# Learned estimates of DFT results for known or invented materials

Ba₀.₅Pb₀.₅TiO₃/BaTiO₃ heterojunction (substrate: SrTiO₃(001)) by an ML model of a dielectric-dependent hybrid + spin-orbit coupling (remark: this method failed a lab check) -> ΔEv (Ba₀.₅Pb₀.₅TiO₃ relative to BaTiO₃) 0.7 eV
Nb₃BiO₉ [P2₁/m], (100) surface plane by ML-DFT (r2SCAN) -> H adsorption energy (r2SCAN) 0.2 eV
As₂₈Ge₂₀S₄₅Sb₇ glass by ML-r2SCAN+D3 (remark: a learned potential made the glass) -> estimated band gap Eg excluding band-tail states 1.7 eV
Ag (111) deposited on BaS (100) by ML-r2SCAN+rVV10 (remark: this method failed a lab check) -> work of separation per unit area 0.7 J/m²
bilayer Cu(SH)₂ by ML-r2SCAN+rVV10 (remark: this method failed a lab check) -> separation energy per unit area 0.38 J/m²
Mg₈KFr₇Sb₈ [F222], Au_{Sb}, growth conditions most conducive to defect formation by ML-r2SCAN with HSE06 band edges (remark: further charges may be stable) -> ΔHf (EF = E_VBM + Eg/2) 1.1 eV
Ni₁₂WGe₃ [P4/mmm] by ML-DFT (r2SCAN) -> bare plasma frequency ωpl 2.4 eV
CuSrO₂ [P2₁2₁2], Mg_{Cu} by ML-hybrid DFT (HSE06) (remark: further charges may be stable) -> (1+/0) donor level above the valence band 1.5 eV